# Values estimated by a neural network (not calculations)

CaW(PO4)2 [Ama2], at 300 K | ML-r2SCAN+U | median vg of heat-carrying phonons 2.69 km/s